Machine-learning estimates, not calculations

## 4H-SiC (P63mc), P on C's site next to Pt on C's site
ML-estimated HSE06 results
remark: shallow levels aren't counted
transition level above valence band (+3/+2): 0.37 eV